Estimates, from a fitted model

Columns: ML-estimated bandgap [eV]; ML-estimated Debye temperature θ_D [K]
silver gallium indium selenide AgGa₀.₆₂In₀.₃₈Se₂ = 1.56, 186
BaNb2V2O11 = 2.09, 378
zinc gallium iodide Zn₂GaI₇ = 3.17, 126
mercury cadmium selenide Hg₀.₀₃Cd₀.₉₇Se = 1.57, 180
Tl4MnRuO6 = 1.10, 183
CaHN = 3.26, 471
cesium potassium chloride Cs₀.₈K₀.₂Cl = 7.92, 168
strontium magnesium phosphide SrMg₂P₂ = 2.09, 424
trigonal Pr₂O₂(CNa₂) [P-3m1] = 1.43, 328
Na₂YScTeO₇ = 4.02, 524
hexagonal aluminum yttrium nitride Al₀.₉₁Y₀.₀₉N [P6₃mc] = 5.17, 813
orthorhombic PdSeO [Pbca] = 0.92, 235
GdBi(AsO₄)₂ = 3.91, 355
calcium magnesium zinc nitride CaMg₁.₄Zn₀.₆N₂ = 2.78, 590
monoclinic NaK₂B₃F₁₂ [P2₁/m] = 11.13, 263
Ta2NiPtSe7 = 0.45, 194
cubic manganese nickel oxide Mn₀.₁Ni₀.₉O [Fm-3m] = 3.71, 586
Ag₀.₈₅Na₀.₁₅GaGeS₄ = 2.85, 252
Sc₀.₈TlC₀.₂O₂ = 2.95, 252
ZnO0.81Se0.19 = 2.52, 372
tetragonal Ba₂ZnO₂I₂ [I4/mmm] = 4.13, 173
SrRuO₂I = 1.26, 223
Si₀.₂Sn₀.₈As₂ = 0.64, 229
Sr₂MnAg₂(SO)₂ = 1.61, 259